Approximate values from a learned model for known or invented materials (not simulated directly)

[ML-r²SCAN+U and HSE06] LaFeGe2O7 (space group #14): εs = 13